cubic LuS(100)/cubic PbTe(111) interface, coincidence cell 2
functional: ML-r2SCAN+rVV10 with HSE06 band edges
remark: this method failed a lab check
Schottky barrier height for electrons: -0.66 eV

P63/mmc CrSb(10-10) on P2/c YTaO4(001)
functional: ML-r2SCAN+rVV10 with HSE06 band edges
remark: this method failed a lab check
Schottky barrier height for electrons: 1.34 eV

hexagonal LiPd(10-11)/tetragonal AgGaS2(110) interface
functional: ML-r2SCAN+rVV10 with HSE06 band edges
remark: this method failed a lab check
Schottky barrier height for electrons: 0.61 eV

I41md NbP(001) on Pnma MoO3(100)
functional: ML-r2SCAN+rVV10 with HSE06 band edges
remark: this method failed a lab check
Schottky barrier height for electrons: 0.21 eV

CaCu5-type YCo5(10-10)/orthorhombic GeS(100) interface
functional: ML-r2SCAN+rVV10 with HSE06 band edges
remark: this method failed a lab check
Schottky barrier height for electrons: 0.63 eV

trigonal Sc2C(0001)/orthorhombic Rh2O3(100) interface
functional: ML-r2SCAN+rVV10 with HSE06 band edges
remark: this method failed a lab check
Schottky barrier height for electrons: 0.97 eV

hexagonal NbSe2(0001)/zircon-type GdVO4(100) interface
functional: ML-r2SCAN+rVV10 with HSE06 band edges
remark: this method failed a lab check; 4f levels left out
Schottky barrier height for electrons: 1.86 eV

I-4 Ni3P(110) on P63/mmc MoSe2(0001), fit 2
functional: ML-r2SCAN+rVV10 with HSE06 band edges
remark: this method failed a lab check
Schottky barrier height for electrons: 0.55 eV

α-W(111)/monoclinic TiS3(001) interface
functional: ML-r2SCAN+rVV10 with HSE06 band edges
remark: this method failed a lab check
Schottky barrier height for electrons: 0.05 eV

L21 Co2FeAl(111)/orthorhombic Ag2BaSnSe4(001) interface, coincidence cell 4
functional: ML-r2SCAN+rVV10 with HSE06 band edges
remark: this method failed a lab check
Schottky barrier height for electrons: 0.81 eV

hexagonal NbSi2(10-10)/tetragonal BaO2(001) interface
functional: ML-r2SCAN+rVV10 with HSE06 band edges
remark: this method failed a lab check
Schottky barrier height for electrons: 2.08 eV

D03 Fe3Si(100)/hexagonal Al5C3N(0001) interface
functional: ML-r2SCAN+rVV10 with HSE06 band edges
remark: this method failed a lab check
Schottky barrier height for electrons: 0.57 eV

η′-Cu6Sn5(001)/cubic RuSi(100) interface
functional: ML-r2SCAN+rVV10 with HSE06 band edges
remark: this method failed a lab check
Schottky barrier height for electrons: 0.40 eV

P63/mmc PtSb(10-10) on Fm-3m Cs2ZrCl6(111)
functional: ML-r2SCAN+rVV10 with HSE06 band edges
remark: this method failed a lab check
Schottky barrier height for electrons: 1.69 eV

Pmmn TaNi3(010) on Pmc21 ScAlN2(110) [wurtzite (10-10)]
functional: ML-r2SCAN+rVV10 with HSE06 band edges
remark: this method failed a lab check
Schottky barrier height for electrons: 1.79 eV

L12 VRh3(110)/tetragonal CsN3(110) interface
functional: ML-r2SCAN+rVV10 with HSE06 band edges
remark: this method failed a lab check
Schottky barrier height for electrons: 2.05 eV